Neural-network predictions for known or invented materials (not first-principles results).

When Li2NbIr3 (R-3m) is calculated with ML-r2SCAN, the shear modulus is 71 GPa.
We ran ML-r2SCAN+rVV10 on BaCaS2 (I41/amd) and found that its hole mass is 0.96 m_e.
We ran ML-r2SCAN+rVV10 with HSE06 band edges on a film of Gd3BiO3 (100) on orthorhombic perovskite BaTiO3 (010) (remark: 4f levels left out) and found that its valence offset (film less substrate) is 3.94 eV.
We ran ML-r2SCAN on a dilute Ti dopant in platinum and found that its heat of solution from its element is -4.15 eV.
We ran ML-r2SCAN+rVV10 on bilayer Ni(OH)2 (remark: this method failed a lab check) and found that its work of separation is 0.643 J/m².
We ran ML-r2SCAN with HSE06 band edges on CoSn2 on ZnO(10-10) (remark: this method failed a lab check) and found that its electron barrier is -0.02 eV.
We ran ML-r2SCAN+U+rVV10 on K3UBr6 (#14) and found that its hole mass is 38 m_e.
When P-31m Ta2N(10-10) on R-3m MgB9N(0001) is calculated with ML-r2SCAN+rVV10 with HSE06 band edges (remark: this method failed a lab check), the electron barrier is 0.94 eV.